Rough figures, taken from calculations and perturbed at random

Formula & Case & Method & Energy released by the reaction Sc_Ga(0) + N_i(0) → Sc_Ga–N_i(0) [eV] \\
\hline
wurtzite GaN & nearest-neighbour configuration of Sc occupying one Ga site and the N_i defect & approximate HSE06 & 0.61 \\